compound  functional  remark  energy of formation from the elements [eV atom⁻¹]
non-crystalline Fe46Co34P12Nb8  ML-r²SCAN  a learned potential made the glass  -0.06
Hf0.72Al0.28O0.8N0.71 glass  ML-r2SCAN+rVV10  a learned potential made the glass  -2.62
MgO-In2O3-ZnO-SiO2 glass (19 mol% In2O3, 15.5 mol% ZnO and 9.5 mol% SiO2, balance MgO)  ML-r2SCAN+rVV10  a learned potential made the glass  -2.33
non-crystalline Co72B17Y6Ge5  ML-r²SCAN  a learned potential made the glass  -0.02
HfO2-La2O3-ZrO2-SiO2 glass (13.3 mol% ZrO2, 10.5 mol% La2O3 and 6.6 mol% SiO2, balance HfO2)  ML-r2SCAN+rVV10  a learned potential made the glass  -3.71
Te52Ge32Se10P6 glass  ML-r2SCAN+rVV10  a learned potential made the glass  0.05
C66Si17O17 glass (density 2.608 g/cm³)  ML-r2SCAN+rVV10  a learned potential made the glass  -0.19
non-crystalline Co53Fe21B17Si9  ML-r²SCAN  a learned potential made the glass  -0.04
amorphous Sc71Hf29 oxide  ML-r2SCAN+rVV10  a learned potential made the glass  -3.77
TiO2-Al2O3-ZrO2 glass (29.4 mol% ZrO2 and 17.6 mol% Al2O3, balance TiO2)  ML-r2SCAN+rVV10  a learned potential made the glass  -3.37
amorphous Ni54Ti29Zr17 oxide  ML-r2SCAN+rVV10  a learned potential made the glass  -2.66
amorphous Ga14Ge11S53Se22  ML-r2SCAN+rVV10  a learned potential made the glass  -0.26
SiO2-HfO2-Al2O3 glass (27.9 mol% HfO2 and 11.7 mol% Al2O3, balance SiO2)  ML-r2SCAN+rVV10  a learned potential made the glass  -3.17
amorphous Mg47As21Te32  ML-r2SCAN+rVV10  a learned potential made the glass  -0.66
amorphous Ga33Zn26Zr25Ni16 oxide  ML-r2SCAN+rVV10  a learned potential made the glass  -2.38
a-P0.6Si0.4O1.426N0.583  ML-r2SCAN+rVV10  a learned potential made the glass  -2.02
amorphous Zn74Hf26 oxynitride with 61% N  ML-r2SCAN+rVV10  a learned potential made the glass  -1.31
Ta2O5-Al2O3-HfO2 glass (36.1 mol% HfO2 and 22.1 mol% Al2O3, balance Ta2O5)  ML-r2SCAN+rVV10  a learned potential made the glass  -3.22
Al2O3-ZrO2 glass (26.1 mol% ZrO2, balance Al2O3)  ML-r2SCAN+rVV10  a learned potential made the glass  -3.30
amorphous Si60Ge33Ni7 oxide  ML-r2SCAN+rVV10  a learned potential made the glass  -2.50
non-crystalline Co79Sn11Si10  ML-r²SCAN  a learned potential made the glass  0.07
non-crystalline Zr34Cu25P22Y19  ML-r²SCAN  a learned potential made the glass  -0.65
amorphous Pd42P23Ti35  ML-r²SCAN  a learned potential made the glass  -0.70
amorphous Co78Si11Ta11  ML-r²SCAN  a learned potential made the glass  -0.02